Estimated by a model fitted to DFT

compound  space group  case  theory  fixed-charge binding energy (q = +1) [eV]
o-HfO2  Pca21  complex of a Sc_Hf substitution and Ta in place of one Hf atom  ML-estimated HSE06  0.1